Neither calculated nor measured, every value below is a machine-learned model's estimate of what the named method would find. Some random noise has been added.

Checked the ML-HSE06 binding energy (cost of moving the two defects far apart, all species neutral) for a vacant Ti site directly beside substitutional Pt on the Sr site in tetragonal SrTiO3 and got 3.88 eV.
If ML-HSE06 is used for Sb occupying one O site as a nearest neighbour of Ag at a site normally held by Al in Al2O3 (C2/m), the resulting complex binding energy (sum of the two neutral formation energies minus that of the neutral pair) is 3.3 eV.
For a system consisting of the first-neighbour pair formed by Ag at a site normally held by Si and an interstitial Fe atom in zircon, ZrSiO4, the ML-HSE06 pair binding strength (energy by which the neutral pair lies below its separate neutral constituents) is 6.5 eV.
The ML-HSE06 value of the pair binding energy (neutral charge states, negative if unbound) for the 1NN complex of Bi on the O sublattice with B at an interstitial site in SiO2 (P3221) is 2.9 eV.
